Formula, Symmetry, Method, Remark, Result
Co5Ba4Ta4O16, "Cmmm, orthorhombic", ML-r2SCAN+rVV10, -, rigidity modulus 78 GPa
"a-Ta2O5–SiO2–Al2O3 (34.3 mol% Ta2O5, 50.7 mol% SiO2, 14.9 mol% Al2O3)", -, ML-HSE06, a learned potential made the glass, predicted E_g including tail states 4.86 eV